# Surrogate-model predictions

GaF3 (R-3c), (10-14) surface | ML-r2SCAN | filled surface states above valence top: 1.99 eV
MgCr2Se4 (Fd-3m), (100) surface | ML-r2SCAN | filled surface states above valence top: 0.485 eV